Machine-learning estimates, not calculations

[estimated r²SCAN+rVV10] hexagonal PtSn (10-11)/tetragonal MnIr (110) interface: W_sep = 3.4 J/m^2
[estimated r²SCAN+rVV10] tetragonal NbIr (100)/trigonal BaMg2Bi2 (10-11) interface (remark: this method failed a lab check: work of separation): W_sep = 2.2 J/m^2